Machine-learning estimates, not calculations

We ran surrogate HSE06 on a nearest-neighbor pair of interstitial oxygen and carbon at an oxygen site in bixbyite In2O3 (Ia-3) and found that its pair binding energy for a Fermi level at the conduction band's bottom is 3.56 eV.
We ran ML-estimated HSE06 on the first-neighbour pair formed by the Fe-on-Zr substitution and Sn on the Zr sublattice in baddeleyite (ZrO2) and found that its neutral-state association energy is 0.1 eV.
We ran ML-predicted r2SCAN on As in interstitial configuration [+5] in La2O3 (P-3m1) (hexagonal) and found that its activation energy for migration is 2.07 eV.
When S substituting O and migrating via a O vacancy in charge state 0 in garnet Y3Al5O12 is calculated with ML-r2SCAN, the rate-limiting migration barrier is 3.65 eV.